Approximate values from a learned model for materials that may not exist (not first-principles results).

ML-r2SCAN+rVV10 with HSE06 band edges run on Pb(111) on C(111) (diamond structure) finished: electron barrier = 3.77 eV
ML-r2SCAN+rVV10 with HSE06 band edges run on Ta(110) on LaGaO3(100) finished: electron barrier = 1.41 eV
ML-r2SCAN+rVV10 with HSE06 band edges run on Ir(001) on GaN(11−20) (wurtzite structure) finished: electron barrier = 1.52 eV
ML-r2SCAN+rVV10 with HSE06 band edges run on Al3Sc(111) on Li2O(111) finished: electron barrier = 4.61 eV
ML-r2SCAN+rVV10 with HSE06 band edges run on Sn(100) on NaCl(110) finished: electron barrier = 2.96 eV
ML-r2SCAN+rVV10 with HSE06 band edges run on RuAl(110) on BaO-ended BaTiO3(001) (cubic perovskite structure) finished: electron barrier = 1.07 eV
ML-r2SCAN+rVV10 with HSE06 band edges run on Re(0001) on KCl(001) (rock salt structure) finished: electron barrier = 2.78 eV
ML-r2SCAN+rVV10 with HSE06 band edges run on Ir(111) on YAlO3(010) (orthorhombic perovskite structure) finished: electron barrier = 4.37 eV
ML-r2SCAN+rVV10 with HSE06 band edges run on Cu(001) on Sn-ended SrSnO3(010) (orthorhombic perovskite structure) finished: electron barrier = 0.92 eV
ML-r2SCAN+rVV10 with HSE06 band edges run on V(110) on Sc2Si2O7(110) finished: electron barrier = 1.52 eV
ML-r2SCAN+rVV10 with HSE06 band edges run on Zn(0001) on corundum-structured Ga2O3(0001) finished: electron barrier = 1.34 eV
ML-r2SCAN+rVV10 with HSE06 band edges run on CuPd(110) on β-silicon nitride-structured Si3N4(10−10) finished: electron barrier = 3.90 eV
ML-r2SCAN+rVV10 with HSE06 band edges run on CuZn(110) on β-silicon nitride-structured Si3N4(10−10) finished: electron barrier = 3.57 eV
ML-r2SCAN+rVV10 with HSE06 band edges run on Ni(001) on LaOBr(001) finished: electron barrier = 1.42 eV
ML-r2SCAN+rVV10 with HSE06 band edges run on Re(0001) on Bi2O3(−101) finished: electron barrier = 1.32 eV
ML-r2SCAN+rVV10 with HSE06 band edges run on Mo(110) on CaCO3(10−14) finished: electron barrier = 3.02 eV